## zirconium (#194), dilute Bi dopant
ML-DFT-r2SCAN results
solution energy relative to the elemental solute: -0.94 eV

## Ag1 Bi1 P2 S6 (#4), point defect S_Bi, at the allowed chemical potentials that minimize its formation energy
ML-r2SCAN+rVV10 with HSE06 band edges results
remark: further charges may be stable
E_form (E_F at midgap): 0.91 eV

## C3 Hf2 Ta2 (#166), (0001) facet
ML-RPBE results
carbon adsorption energy calculated with the RPBE functional: 1.39 eV

## 37.8In2O3·25.2HfO2·26.7ZnO·10.4Ga2O3 glass
ML-DFT-r2SCAN results
remark: a learned potential made the glass
static relative permittivity: 16.0

## Cu1 Mg1 Pb2 Rb4 (#12), absolute temperature 300 K
ML-DFT-r2SCAN results
isotopically pure lattice thermal conductivity: 0.39 W/m-K

## Os1 Ta2 Tc1 (#225), (111) facet
ML-DFT-r2SCAN results
surface energy σ: 3.15 J m⁻²

## Li(110)/PbO(001)
ML-r2SCAN+rVV10 results
remark: this method failed a lab check
work of separation: 0.42 J m⁻²

## As4 Hg2 Si1 Sn1 (#82), (211) facet
ML-DFT-PBEsol results
surface energy σ: 0.55 J m⁻²